Machine-learning estimates (not calculations):

According to ML-DFT-HSE06, vanadium at the Li position in MgLi2Br4 (Cmmm) (remark: further charges may be stable) has a transition level above valence band (+1/0) of 3.77 eV.
According to ML-DFT-HSE06, PbCsPO4 (P21/m) has a predicted band gap of 4.97 eV.
At the ML-DFT-r2SCAN level, the (211) surface of Ni3B2 (P4/mbm) shows a work function of 5.17 eV.
At the ML-r²SCAN with HSE06 band edges level, Sn at the Bi position in bismuth phosphate (P21/m) (growth conditions giving the lowest defect formation energy) (remark: further charges may be stable) shows a formation energy with Fermi level in mid gap of 1.17 eV.